Estimated by a model fitted to DFT

m-ZrO2, N at the O position next to the O self-interstitial by ML-HSE06 (remark: shallow levels aren't counted) → (6+/5+) thermodynamic transition level above the valence band edge 0.03 eV